Estimated by a model fitted to DFT

ML-HSE06 gives Se on O's site next to Si on Hf's site in monoclinic HfO2 (P21/c) (remark: shallow levels aren't counted) a (8+/6+) transition level below the conduction band of 5.38 eV.